Note: every value here is a machine-learned estimate of the named method's result; none was calculated or measured. Some random noise has been added.

Method: surrogate r2SCAN; property: dopant segregation energy (best interface site relative to the semiconductor interior, negative if the interface is preferred); structure: an interface between CoSi2 (fluorite type) and Ge(110) containing Au at an interstitial site (remark: an idealized interface); value: -1.83 eV.
The entry for Nb at an interstitial site trapped by a vacancy decorated with one Be on adjacent substitutional sites in silicon records the surrogate HSE06 incremental binding energy (separate cluster and interstitial minus the combined complex, all neutral) as about 3.2 eV.
With the surrogate r2SCAN functional, the relaxed separation work (lower of the values for leaving the impurity on the film or on the substrate) for an overlayer of Au(001) on TiSi(110) (FeB structure) with 9.9 atoms/nm² of S at the buried interface (remark: not checked against measurements) works out to about 0.2 J/m².
Method: surrogate r2SCAN; property: energy of segregation (dopant at the optimal interface site minus dopant in the semiconductor); structure: the Bi-on-Si substitution where Pt3In meets Si(110) (remark: an idealized interface); value: about -1.7 eV.
For a system consisting of the YIn3/Si(110) heterointerface hosting Ga occupying one Si site (remark: an idealized interface), the surrogate r2SCAN segregation energy (final minus initial energy as the dopant leaves the semiconductor interior for the best interface site) is -1.0 eV.
For the Os(0001)/B-ended NbB2(0001) (aluminium diboride structure) junction incorporating 6.9e14 Cl atoms per square centimetre (remark: this method has passed no lab check, and failed one on pairs that react), we find the surrogate r2SCAN+rVV10 work of adhesion (energy per area to part the interface into relaxed surfaces, leaving the impurity where the energy is lower) to be 0.3 J/m².
The surrogate r2SCAN data give the interface segregation energy (referenced to the dopant inside the semiconductor, negative if the best interface site attracts it) for the amorphous Tm0.7Al0.3O0.91N0.39/SiGe3(001) heterointerface hosting an extra Sc atom between lattice sites (remark: an idealized interface; a learned potential made the glass) as -5.3 eV.
For the O interstitial at an interface site in the Sn/Si(110) stack (remark: an idealized interface), surrogate r2SCAN gives the segregation energy (dopant energy at the best interface site minus that inside the semiconductor) as -0.4 eV.
In surrogate r2SCAN+rVV10, the relaxed work of separation (cost per unit area of detaching the film, with the impurity on the more favourable face) associated with the Sn(100)-on-B-ended aluminium diboride-type ScB2(11-21) interface carrying a sheet density of 2.9e14 O atoms per cm² (remark: this method has passed no lab check, and failed one on pairs that react) is 1.59 J/m2.
The surrogate HSE06 number for the binding energy (drop in energy from two distant neutral defects to one neutral pair) of substitutional Si on the Ga site directly beside the O-on-As substitution in zinc-blende GaAs is about 0.3 eV.
The surrogate r2SCAN+rVV10 functional places the impurity-modified work of separation for the Pt3Sn(111)/MgF2(101) (rutile structure) boundary decorated with Mg at a coverage of 0.19 ML (remark: this method failed a lab check: a work of adhesion's change between two substrates) at about 1.1 J/m².
Going by surrogate r2SCAN, the relaxed work of separation (impurity left on the energetically preferred surface) for Al-ended 211 MAX-type Ti2AlN(0001) covered first with Mn at a dose of 8.4e14 cm^-2 and then with TiAl(101) (remark: not checked against measurements) should be 3.1 J/m².
